Formula & Functional & Remark & Work of interfacial separation [J/m2] \\
\hline
hexagonal SrAg5(0001) grown on hexagonal ZnS(0001)B [4H polytype], coincidence cell 2 & ML-r²SCAN+rVV10 & this method failed a lab check & 1.19 \\
tetragonal Ca4As2O(103) grown on monoclinic BiO2(100) & ML-r²SCAN+rVV10 & this method failed a lab check & 2.04 \\
B2 TbMg(110) grown on cubic CuI(100), coincidence cell 2 & ML-r²SCAN+rVV10 & this method failed a lab check & 1.51 \\
tetragonal Ti5Se4(110) grown on tetragonal Cr5B3(001) & ML-r²SCAN+rVV10 & this method failed a lab check & 2.82 \\
InSe(0001) (P63/mmc) grown on tetragonal AlInAs2(112) [zincblende (110)] & ML-r²SCAN+rVV10 & this method failed a lab check & 0.21 \\
orthorhombic Ca3AsN(100) grown on tetragonal Ga2AsP(100) [zincblende (110)] & ML-r²SCAN+rVV10 & this method failed a lab check & 1.29 \\
R-3m Bi2Te2S(0001) on P4/nmm TmOI(001) & ML-r²SCAN+rVV10 & this method failed a lab check & 0.22 \\
hexagonal Nb2AlC(0001) grown on fcc Au(111) & ML-r²SCAN+rVV10 & this method failed a lab check & 4.20 \\